Machine-learning estimates, not calculations

| formula | theory | remark | result |
|---|---|---|---|
| P6/mmm AlB$_2$ (10$\bar{1}$2) on top of P6$_3$/mcm Mn$_5$Ge$_3$ (10$\bar{1}$0) | ML-predicted r2SCAN+rVV10 | - | separation work 2.38 J m-2 |
| Pm$\bar{3}$m TbHg (100) on top of Fm$\bar{3}$m HoTe (100) | ML-predicted r2SCAN+rVV10 | - | separation work 1.48 J m-2 |
| Fd$\bar{3}$m YIr$_2$ (110) on top of P2$_1$/c SrNb$_2$O$_6$ (010) | ML-predicted r2SCAN+rVV10 | this method failed a lab check: work of separation | separation work 1.67 J m-2 |
| rock salt-type HfN (110) with a La (001) overlayer | ML-predicted r2SCAN+rVV10 | this method has passed no lab check, and failed one on pairs that react | ideal work of separation (W$_{sep}$) 2.96 J m-2 |
| P6$_3$/mmc Ti$_2$GaN (0001) on top of P4$_2$/mnm TaO$_2$ (110) | ML-predicted r2SCAN+rVV10 | - | separation work 3.66 J m-2 |
| Fm$\bar{3}$m La (110) on top of P4$_3$2$_1$2 ZnP$_2$ (001) | ML-predicted r2SCAN+rVV10 | this method failed a lab check: work of separation | separation work 2.04 J m-2 |
| P$\bar{3}$m1 PdTe$_2$ (0001) on top of P4/mbm Hf$_3$Si$_2$ (110) | ML-predicted r2SCAN+rVV10 | - | separation work 2.9 J m-2 |
| Pnma SrSnO3(010) on I4/m Ba2CaWO6(001) | ML-predicted r2SCAN+rVV10 | - | separation work 3.08 J m-2 |
| I4/mmm Y$_2$BiO$_2$ (103) on top of Fm$\bar{3}$m Cu (110) | ML-predicted r2SCAN+rVV10 | - | separation work 1.6 J m-2 |
| P$\bar{3}$m1 MgI$_2$ (0001) on top of P$\bar{3}$m1 CaMg$_2$Sb$_2$ (0001) | ML-predicted r2SCAN+rVV10 | - | separation work 0.2 J m-2 |
| Ce(001) on ZrN(110) (rock salt structure) | ML-predicted r2SCAN+rVV10 | this method has passed no lab check, and failed one on pairs that react | ideal work of separation (W$_{sep}$) 2.86 J m-2 |
| Pnma Ni2Si(100) on Ima2 Ca2Al2O5(110) | ML-predicted r2SCAN+rVV10 | this method failed a lab check: work of separation | separation work 1.38 J m-2 |
| antifluorite-type Na$_2$O (111) with a La (111) overlayer | ML-predicted r2SCAN+rVV10 | this method failed a lab check: a work of adhesion's change between two substrates | ideal work of separation (W$_{sep}$) 0.85 J m-2 |
| Fm$\bar{3}$m TiC (100) on top of I4/m Hf$_5$Te$_4$ (110) | ML-predicted r2SCAN+rVV10 | - | separation work 1.32 J m-2 |
| Fm-3m Ir(100) on Fd-3m TiW(100) [bcc (100)] | ML-predicted r2SCAN+rVV10 | - | separation work 6.54 J m-2 |
| Ag(001) on B-ended W2B(001) (CuAl2 structure) | ML-predicted r2SCAN+rVV10 | this method has passed no lab check, and failed one on pairs that react | ideal work of separation (W$_{sep}$) 2.38 J m-2 |
| P4/mmm MnPt (101) on top of Fd$\bar{3}$m ScNi$_2$ (110) | ML-predicted r2SCAN+rVV10 | - | separation work 3.77 J m-2 |
| Ibam Ba$_2$ZnSb$_2$ (011) on top of R$\bar{3}$c LaAlO$_3$ (10$\bar{1}$4) | ML-predicted r2SCAN+rVV10 | - | separation work 1.09 J m-2 |
| Fm$\bar{3}$m Co$_2$MnGa (100) on top of Pm$\bar{3}$m HoRh (111) | ML-predicted r2SCAN+rVV10 | - | separation work 3.9 J m-2 |
| P2$_1$/c LaVO$_4$ (001) on top of C2/c LuNbO$_4$ (22$\bar{1}$) | ML-predicted r2SCAN+rVV10 | - | separation work 1.28 J m-2 |
| LaCrO₃ (100) deposited on tetragonal BaTiO₃ (110) | ML-predicted r2SCAN+rVV10 | - | separation work 3.14 J m-2 |
| I4$_1$/amd Sn (100) on top of Fd$\bar{3}$m Co$_3$O$_4$ (110) | ML-predicted r2SCAN+rVV10 | this method failed a lab check: work of separation | separation work 1.78 J m-2 |
| I4/mmm ZrH2(101) on Pm-3m Ti3InN(100) | ML-predicted r2SCAN+rVV10 | - | separation work 2.83 J m-2 |
| Fm$\bar{3}$m Ni (100) on top of P2/c InTaO$_4$ (11$\bar{1}$) | ML-predicted r2SCAN+rVV10 | this method failed a lab check: work of separation | separation work 1.73 J m-2 |